Machine-learning estimates, not calculations

{"formula": "monoclinic HfO2", "case": "W_Hf substitutional defect adjacent to the Ta-on-Hf substitution", "xc": "ML-estimated HSE06", "pair binding energy at total charge -3 [eV]": 0.18}
{"formula": "4H-SiC", "case": "B_C-Cu_i pair", "xc": "ML-estimated HSE06", "remark": "shallow levels aren't counted", "transition level above valence band (+1/0) [eV]": 0.26}
{"formula": "θ-Al2O3", "case": "nearest-neighbour pair of a single As atom replacing Al and a single N interstitial", "xc": "ML-HSE06", "pair binding energy at total charge -3 [eV]": -0.54}